formula	symmetry	case	method	result
(202̄3) TaNi₆Ge₄ surface	P6̄m2	-	ML-RPBE	adsorption energy of O by RPBE -1.12 eV
(010) Hf₂Ti₂Ge₆C₉N₃ surface	Cmcm	-	ML-r²SCAN	adsorption energy of H by r2SCAN -0.49 eV
(001) HfVMn surface	P4/nmm	-	ML-r²SCAN	adsorption energy of NH3 by r2SCAN -1.22 eV
(201) Zr₃NiSi₃ surface	C2/m	-	ML-RPBE	adsorption energy of N by RPBE -1.34 eV
(100) ZrNi₄Zn surface	F4̄3m	-	an ML model of the study of adsorption in HSE06+D4 (starting from r²SCAN's structures)	adsorption energy of S by HSE06+D4 -2.84 eV
(100) alpha-SrBr₂ surface	-	-	an ML model of the study of adsorption in HSE06+D4 (starting from r²SCAN+rVV10's structures)	adsorption energy of CO by HSE06+D4 -0.24 eV
(001) Hf₃Ag₆Sn₅ surface	Immm	-	ML-RPBE	adsorption energy of OH by RPBE -0.61 eV
(010) TaV₂Cr₄Ge₃Pd₆ surface	Cm	-	ML-RPBE	adsorption energy of N by RPBE -1.11 eV
Hg2In4Pb3	P-3m1	(01-11) surface	ML-RPBE	adsorption energy of CO by RPBE 0.03 eV
(001) Sc₅Ga₃ surface	I4/mcm	-	an ML model of the study of adsorption in HSE06 (starting from r²SCAN+rVV10's structures)	adsorption energy of CO by HSE06 -3.12 eV
Ti2NiZn3	Pccm	(001) surface	ML-RPBE	adsorption energy of N by RPBE -1.40 eV
(001) Cl₂Rh₂In surface	P4/mbm	-	ML-r²SCAN	adsorption energy of N by r2SCAN 1.88 eV
(110) CsCa₄Cl₉ surface	I4₁/a	-	an ML model of the study of adsorption in HSE06+D4 (starting from r²SCAN's structures)	adsorption energy of H by HSE06+D4 1.63 eV
AlCu2Si6	P-3m1	(0001) surface	an ML model of the study of adsorption in HSE06 (starting from r²SCAN's structures)	adsorption energy of S by HSE06 -0.47 eV
(121) Zr₃Ni₄Ge₄ surface	Immm	-	ML-RPBE	adsorption energy of CO by RPBE -1.43 eV
(011) Mg₄Au₅Sb surface	Pmm2	-	ML-RPBE	adsorption energy of C by RPBE 3.99 eV
(100) ZnCu₄Te₈ surface	F4̄3m	-	ML-RPBE	adsorption energy of O by RPBE 1.53 eV
(010) Ta₃Mo₂Os surface	Cmmm	-	ML-RPBE	adsorption energy of H by RPBE -0.82 eV
(001) La₅In₂ surface	C2/c	-	ML-RPBE	adsorption energy of N by RPBE -2.41 eV
Cu3TaTeSe3	R3m	(11-20) surface	an ML model of the study of adsorption in HSE06 (starting from r²SCAN's structures)	adsorption energy of CO by HSE06 -1.06 eV
(120) CaTbGe₃ surface	Pmmn	-	ML-RPBE	adsorption energy of H by RPBE -0.04 eV
(210) Ti₇In₃Cu₃Te₄W surface	Pm	-	ML-r²SCAN	adsorption energy of S by r2SCAN -2.81 eV
(201) Rh₂Pt₂Zn surface	P4₂/mnm	-	an ML model of the study of adsorption in HSE06+D4 (starting from r²SCAN's structures)	adsorption energy of H by HSE06+D4 -0.81 eV
PtInGa	F-43m	(111) surface	ML-BEEF-vdW, on RPBE's structures	adsorption energy of H by BEEF-vdW 0.04 eV